1. cobalt beryllium silicide CoBe4Si in F-43m, #216: ML-r²SCAN estimated energy band gap 0.00 eV
2. yttrium zinc antimonide YZnSb2 in Cm, #8: ML-r²SCAN estimated energy band gap 0.00 eV
3. scandium titanium nickel germanide Sc4Ti3Ni13Ge11 in P-31m, #162: ML-r²SCAN estimated energy band gap 0.00 eV
4. TiPtAg in P4/nmm: ML-r²SCAN estimated energy band gap 0.00 eV
5. potassium calcium manganese chloride K2CaMnCl6 in Fm-3m, #225: ML-r2SCAN+U+rVV10 estimated energy band gap 4.78 eV
6. Sc2AlB2 in P-6m2: ML-r²SCAN estimated energy band gap 0.00 eV
7. LaYSbTe in R3, #146: ML-r2SCAN+rVV10 estimated energy band gap 0.00 eV
8. barium cobalt tungsten fluoride Ba2CoW2F16 in P-31m, #162: ML-r2SCAN+U estimated energy band gap 1.78 eV
9. YOsB4 in Cmmm: ML-r²SCAN estimated energy band gap 0.00 eV
10. La16Ni7FeHf8O48 in P-1, #2: ML-r2SCAN+U estimated energy band gap 2.67 eV
11. SrCaGe2N4 in I-4, #82: ML-r2SCANh estimated energy band gap 3.89 eV
12. Mg3In in I4/mmm: ML-r²SCAN estimated energy band gap 0.00 eV